A fitted model's guesses for materials that may not exist

Formula  Method  Density [g/cm³]
Si0.86La0.06Ti0.05Mg0.03O1.94 glass  an ML model of a learned potential  2.4
S0.72Ge0.17Si0.11 glass  an ML model of a learned potential  2.0
Se0.66Sb0.24Ge0.1 glass  an ML model of a learned potential  4.8
Si0.43Y0.41Al0.16O1.71 glass  an ML model of a learned potential  3.7
Se0.64S0.16As0.1Si0.1 glass  an ML model of a learned potential  3.5
Si0.4Sr0.39La0.21O1.51 glass  an ML model of a learned potential  4.2
amorphous Si67Al23Sr10 oxide  an ML model of a learned potential  2.5
amorphous Si54La25Y11Ta10 oxynitride with 8% N  an ML model of a learned potential  4.4
silicon lanthanum scandium oxynitride glass (Si0.41La0.3Sc0.29O0.852N0.568)  an ML model of a learned potential  4.4
Al0.49Te0.37Y0.14O1.69 glass  an ML model of a learned potential  4.1
amorphous As85Y15 oxynitride with 40% N  an ML model of a learned potential  4.3
lanthanum silicon oxynitride glass (La0.57Si0.43O1.59N0.084)  an ML model of a learned potential  4.9
amorphous Al62Zn38 oxide  an ML model of a learned potential  3.4
Mg0.59Si0.36Sr0.05O1.36 glass  an ML model of a learned potential  2.9
silicon magnesium scandium oxynitride glass (Si0.6Mg0.33Sc0.07O0.958N0.451)  an ML model of a learned potential  2.8
amorphous Si14S86  an ML model of a learned potential  1.8
silicon aluminum oxynitride glass (Si0.71Al0.29O1.215N0.427)  an ML model of a learned potential  2.6
Mg0.49Sc0.4Ti0.07Si0.04O1.31 glass  an ML model of a learned potential  3.5
Se0.78Si0.22 glass  an ML model of a learned potential  3.4
S0.65Ga0.15Si0.13Se0.07 glass  an ML model of a learned potential  2.4
Se0.75Sb0.14Te0.11 glass  an ML model of a learned potential  4.8
Mg0.48Al0.45La0.07O1.26 glass  an ML model of a learned potential  3.3
germanium magnesium oxynitride glass (Ge0.6Mg0.4O1.011N0.393)  an ML model of a learned potential  3.6
Se0.36As0.27S0.25Te0.12 glass  an ML model of a learned potential  4.0